- Hf3Y4O12 in P-1, No. 2, H_i defect, in the growth environment that most promotes this defect: ML-r²SCAN with HSE06 band edges (remark: further charges may be stable) defect formation energy at mid-gap 0.99 eV
- Cd8Te7O in F-43m, Ba on Cd's site: an ML model of the study of a defect (r²SCAN, against HSE06's band edges) (remark: further charges may be stable) defect formation energy at mid-gap under the most favorable growth conditions 1.47 eV